Machine-learning estimates, not calculations

We ran surrogate r2SCAN+rVV10 on LuPd (110) on a ZnSe (110) substrate (remark: this method failed a lab check: work of separation) and found that its ideal work of separation is 1.57 J/m2.